Estimated by a model fitted to DFT

## Fm3̄m SrF₂(110)/Fm3̄m CsF(100) junction
estimated r²SCAN+rVV10 results
work of separation per unit area: 0.4 J m-2

## Pnnm Ti₂Se(100)/I4₁/amd Sn(101) junction
estimated r²SCAN+rVV10 results
work of separation per unit area: 2.36 J m-2

## R3m MoS₂(0001)/P6₃mc AlN(112̄0) junction
estimated r²SCAN+rVV10 results
work of separation per unit area: 0.42 J m-2

## P6/mmm YGa2(11-20) on R3c BaB2O4(11-20)
estimated r²SCAN+rVV10 results
remark: this method failed a lab check: work of separation
work of separation per unit area: 1.32 J m-2

## Pnma SrZnO₂(101)/Fm3̄m BaS(100) junction
estimated r²SCAN+rVV10 results
work of separation per unit area: 0.74 J m-2

## P42/mnm IrO2(101) on Cmcm BaPdS2(010)
estimated r²SCAN+rVV10 results
remark: this method failed a lab check: work of separation
work of separation per unit area: 1.02 J m-2

## Pbca HfO₂(010)/I4̄2m Zr₃GeO₈(001) junction
estimated r²SCAN+rVV10 results
work of separation per unit area: 3.38 J m-2

## P4/mmm Sr2Nb5O9(001) on C2/m Ga2O3(100)
estimated r²SCAN+rVV10 results
remark: this method failed a lab check: work of separation
work of separation per unit area: 1.64 J m-2

## P3̄m1 Ta₂C(011̄1)/I4/mmm TiGa₃(101) junction
estimated r²SCAN+rVV10 results
work of separation per unit area: 3.25 J m-2

## P6₃/mmc V₂AlC(0001)/P6₃/mmc Li₃As(0001) junction
estimated r²SCAN+rVV10 results
remark: this method failed a lab check: work of separation
work of separation per unit area: 1.76 J m-2

## P4/mmm TiAl(101)/P6₃/mmc Zr(101̄1) junction
estimated r²SCAN+rVV10 results
work of separation per unit area: 3.47 J m-2

## Pm-3n Nb3Sn(110) on Pm-3m YbIn(110)
estimated r²SCAN+rVV10 results
work of separation per unit area: 2.96 J m-2